# A fitted model's guesses for materials that may not exist (not first-principles results)

We ran ML-r2SCAN+rVV10 with HSE06 band edges on Sn(100)/fluorite-type CdF2(111) and found that its electron barrier is 0.28 eV.
We ran ML-HSE06 + spin-orbit coupling on the Ga0.4375In0.5625As/In0.4375Al0.5625As0.4375P0.5625 heterojunction on a (001) In0.0625Ga0.9375As substrate (remark: this method failed a lab check) and found that its hole barrier from the first layer into the second is 0.69 eV.
When As8Hf3Sc5 (space group R-3m) is calculated with ML-DFT (r2SCAN), the plasma energy in r2SCAN is 4.51 eV.
When CsCu2Sc3Te6 (space group C2/m) is calculated with ML-r2SCAN+rVV10, the mean electron mass is 0.63 electron masses.
When the (311) surface plane of BrW4Y (space group F-43m) is calculated with ML-DFT (r2SCAN), the surface energy is 1.67 J/m².
When amorphous Sb18Ge9Te64S9 is calculated with ML-r2SCAN+D3 (remark: a learned potential made the glass), the formation energy is 0.00 eV/atom.
When amorphous Ge18Sb19Sn8S55 is calculated with ML-r2SCAN+rVV10 (remark: a learned potential made the glass), the formation energy is -0.22 eV/atom.
When TiSi on F-terminated diamond(001) is calculated with ML-DFT (r2SCAN), the interface energy is -2.26 J/m².
We ran ML-r2SCAN on a learned potential's paths on Va_W migration in HfW7 (space group P222) (path: the easiest) and found that its migration barrier is 2.25 eV.
We ran ML-DFT (r2SCAN) on CdSSeZn (space group Pmn2_1) and found that its energy of formation is -0.84 eV per atom.
We ran ML-DFT (r2SCAN) on a LaV gate electrode on a-Al2O3 (remark: a learned potential made the glass; this method failed a lab check) and found that its effective work function is 3.34 eV.
We ran ML-DFT (r2SCAN) on In2SbSe (space group P4/mmm) and found that its predicted band gap is 0.00 eV.
When amorphous (HfO2)0.64(GeO2)0.17(ZrO2)0.1(ZnO)0.09 is calculated with ML-r2SCAN+rVV10 (remark: a learned potential made the glass), the Young's modulus is 131 GPa.
When Ga3Sc (space group Cmcm) is calculated with ML-PBEsol + spin-orbit coupling, the resistivity at 300 K is 18.8 μΩ cm.
We ran ML-r2SCANh on Be2ClI5 (space group C2) and found that its static permittivity is 5.00.
We ran ML-DFT (r2SCAN) on Al/Pt site exchange in L12 AlPt3 (charge: 0) and found that its energy to exchange two nearby atoms is 1.54 eV.